# Estimates from a network trained on simulations for known or invented materials

With an ML model of a dielectric-dependent hybrid + SOC, we obtain for SrZrO3/LaAl0.25Sc0.75O3 on LaScO3(001) (remark: this method failed a lab check) an Ec(LaAl0.25Sc0.75O3) - Ec(SrZrO3) of 0.85 eV.
With ML-r2SCAN, we obtain for non-crystalline Fe63Mo16P14C7 (remark: a learned potential made the glass) a formation energy of 0.04 eV atom⁻¹.
Calculations on Rh(001) on ZrO2(001) (tetragonal zirconia structure) with ML-r2SCAN+rVV10 with HSE06 band edges yield an n-type Schottky barrier height of 1.82 eV.
With ML-r2SCAN, we obtain for Mg3Au on top of HfO2 (remark: a learned potential made the glass) a W_sep (unrelaxed) of 1.98 J/m^2.